Machine-learning estimates, not calculations

compound, symmetry, case, method, result
fluorite CeO2, -, complex of Si on the Ce site and a Ce_i interstitial, ML-HSE06, pair binding energy at total charge 0 1.52 eV
rutile GeO2, -, Cu_Ge-K_i complex, estimated HSE06, binding energy of the pair in charge state +1 0.55 eV
HfZrO4, Pc, "B replacing a Zr atom next to a Mg atom occupying a Hf site, an ordered alloy", ML-HSE06, reaction energy gain for B_Zr(0) + Mg_Hf(0) → B_Zr–Mg_Hf(0) 1.58 eV
wurtzite AlN, P63mc, complex of a Ca atom occupying an Al site and interstitial Li, ML-estimated HSE06, neutral complex dissociation energy 5.43 eV
monoclinic HfO2, -, Cu in place of one Hf atom next to a H_i interstitial, ML-HSE06, binding energy (positive if they attract) (Cu_Hf(-2) + H_i(+1) → Cu_Hf–H_i(-1)) 1.33 eV
4H-SiC, -, interstitial C next to interstitial Fe, ML-HSE06, binding energy for E_F pinned at the conduction band's bottom 1.71 eV
silicon, -, first-neighbour pair formed by substitutional O on the Si site and one Pt atom in place of a host Si atom, estimated HSE06, energy released by the reaction O_Si(0) + Pt_Si(0) → O_Si–Pt_Si(0) 1.95 eV
CuAu-I ordered InGaAs2, P-4m2, "F on As's site next to a vacancy of In, an ordered alloy", ML-HSE06, binding energy (positive if they attract) (between neutral defects) 2.77 eV
"crystalline InGaZnO4, with Ga and Zn ordered in rows", -, first-neighbour pair formed by the Si_Ga substitutional defect and a single Y atom replacing Ga, ML-HSE06, binding energy of the neutral pair 0.18 eV
m-ZrO2, -, Ag_Zr-Hf_Zr complex, ML-HSE06, binding energy for all-neutral constituents 0.02 eV
C, Fd-3m, Lu_C-Si_C complex, surrogate HSE06, stabilization energy of the pair in Lu_C(-1) + Si_C(0) → Lu_C–Si_C(-1) -1.74 eV
cubic Y2O3, Ia-3, 1NN complex of one O atom in an interstitial position with an extra Li atom between lattice sites, ML-predicted HSE06, binding energy (positive if they attract) (Li_i(+1) + O_i(0) → Li_i–O_i(+1)) 0.13 eV
"zircon, ZrSiO4", -, complex of substitutional C on the Si sublattice and Sc on the Zr site, ML-estimated HSE06, energy gain upon C_Si(+1) + Sc_Zr(-1) → C_Si–Sc_Zr(0) 0.58 eV
zinc-blende SiGe, F-43m, "complex of a Ga atom occupying a Si site and an extra, interstitial C atom, an ordered alloy", estimated HSE06, neutral-state association energy 0.77 eV
beta-Ga2O3, C2/m, Mg on Ga's site next to interstitial Ga, ML-predicted HSE06, binding energy (positive if they attract) (Mg_Ga(-1) + Ga_i(+3) → Mg_Ga–Ga_i(+2)) 2 eV
cubic GaSb, -, Se_Sb substitutional defect in the first coordination shell of Sn occupying one Ga site, ML-estimated HSE06, neutral binding energy 0.33 eV
germanium, -, single Ag atom replacing Ge and the As_Ge substitutional defect on neighbouring sites, estimated HSE06, binding energy (positive if they attract) (between neutral defects) 1.38 eV
α-quartz SiO2, -, complex of a single Zn atom replacing Si and one K atom in place of a host Si atom at nearest-neighbour separation, ML-HSE06, binding energy in the neutral charge state 3.21 eV
α-Al2O3, -, zirconium atom occupying an aluminum site next to a F_i interstitial, surrogate HSE06, energy released by the reaction Zr_Al(-1) + F_i(-1) → Zr_Al–F_i(-2) 0.41 eV
hexagonal GaN, -, "extra, interstitial Li atom beside an I_N substitution", estimated HSE06, complex binding energy for total charge +1 0.33 eV
A-La2O3, -, C at a site normally held by O as a nearest neighbour of Mg on the La sublattice, estimated HSE06, E_B (neutral) 3.2 eV
3C-GaP, -, S on P's site next to Sc on Ga's site, estimated HSE06, binding energy for S_P(+1) + Sc_Ga(0) → S_P–Sc_Ga(+1) 0.24 eV
2H-WSe2, P63/mmc, Al on the W sublattice and the Ag-on-W substitution on neighbouring sites, ML-estimated HSE06, binding energy of the pair in charge state -3 0.19 eV
c-In2O3, -, Ga on In's site next to Ta on In's site, estimated HSE06, binding energy at E_F = the conduction band's bottom 0.12 eV